Estimates, from a fitted model

Columns: ML-estimated highest phonon frequency [cm⁻¹]; ML-estimated bulk modulus [GPa]; ML-estimated mean atomic volume [Å^3]
Cd2RbBr4Cl | 242, 15.6, 31.4
Co8InS8 | 387, 95, 15.08
TiNa2Br6 | 283, 14.1, 30.1
CuCeSe3PO7 | 986, 47.5, 15.92
Sr11C2N10 | 1712, 58, 19.53
Li4Ba3Ge2N6 | 741, 80, 14.45
Hg3Au2H26C6S6N8 | 2938, 13.6, 12.17
MoKI3 | 236, 13.2, 38.0